Learned estimates of DFT results (not simulated directly):

[ML-r²SCAN+rVV10] Mn4Sb12Te5Se15S2(112) (space group P4mm), from the bulk band edges: ionisation energy = 4.85 eV
[ML-HSE06 with spin–orbit coupling] In0.625Al0.25Ga0.125As/InAlAs (In content 81.25%) heterojunction grown on InP(001) (remark: this method failed a lab check): VBM of the first layer relative to the second layer = -0.09 eV
[ML-r²SCAN] amorphous Si80Mg20 oxynitride with 28% N (remark: a learned potential made the glass): predicted E_g (with band tails) = 3.60 eV
[ML-HSE] Ta2SnO6 (space group C2/c), substitutional Sb on the Sn site (Sb(Sn)) (remark: further charges may be stable): (1+/0) defect level above the top of the valence band = 2.59 eV
[ML-r²SCAN+rVV10 with HSE06 band edges] C15H13F (space group Cc), O on F's site (remark: further charges may be stable): acceptor ionization energy (0/1-) = 2.50 eV
[ML-r²SCAN] GaTaO4 (space group P-4c2), (001) surface: ionisation energy = 7.41 eV
[ML-r²SCAN] Y3Re2B6IrPd7(010) (space group Cmcm): vacuum work function = 4.28 eV
[ML-r²SCAN] MgAu/Si(111) interface, with Ca segregation: interfacial energy σ = 0.42 J/m^2
[ML-HSE] Na4CuSi8NiO20(010) (space group C2/m), from the bulk band edges: ionisation energy = 7.06 eV
[ML-r²SCAN+rVV10] Pt3Ra2Ba6S (space group Pmma): elastic shear modulus = 8.9 GPa
[ML-r²SCAN and r²SCAN+rVV10] GaMgAgSe3 (space group Cm): ε(0) = 8.9
[ML-G0W0 with spin-orbit coupling] HfSi3Cl4O6 (space group C2): predicted energy gap = 8.24 eV
[an ML model of a dielectric-dependent hybrid with spin–orbit coupling] β-Al0.5In0.5GaO3/β-Al0.5In0.25Ga1.25O3 on β-Al0.5In0.5GaO3(010) (remark: this method failed a lab check): VBM of the first layer relative to the second layer = 0.06 eV
[ML-r²SCAN] Ni3Nb/Al2O3 stack (remark: a learned potential made the glass; this method failed a lab check): effective metal work function = 4.26 eV
[ML-r²SCAN+rVV10 with HSE06 band edges] Li3As11 (space group Cm), substitutional O on the As site (O(As)), optimal growth conditions for forming the defect (remark: further charges may be stable): formation energy with the Fermi level at midgap = 2.27 eV
[ML-r²SCAN+rVV10 with HSE06 band edges] AlN(11-20) covered by monoclinic MoO2(010) (remark: this method failed a lab check): barrier height Φ_Bn = 3.23 eV
[ML-r²SCAN] RhNa2TeO6 (space group R32): predicted energy gap = 0.44 eV
[ML-r²SCAN] Ir2Si (space group I4/mmm): incompressibility = 297 GPa
[ML-r²SCAN with HSE06 band edges] YMo2SbO9 (space group C2/c), Mn on Mo's site, in the growth that favours it most (remark: further charges may be stable): formation energy with the Fermi level at midgap = 2.79 eV
[ML-r²SCAN+rVV10] Ge29Sb9Te38Se24 glass (remark: a learned potential made the glass): E = 21.0 GPa
[ML-HSE] Sr4C3O10 (space group I4/mmm), Sr self-interstitial (Sr(i)) (remark: further charges may be stable): (1+/0) defect level above the top of the valence band = 4.76 eV
[ML-HSE] Li12Na8Ba5N10 (space group Pmc21): predicted energy gap = 1.47 eV
[ML-r²SCAN+rVV10] Fm-3m Au(111) on P-3m1 SnSe2(0001) (remark: this method failed a lab check): W_sep = 0.77 J/m^2
[ML-r²SCAN+rVV10 with HSE06 band edges] NaBiO3(0001) on a t-ZrO2(100) substrate: VBM of the film relative to the substrate = -1.37 eV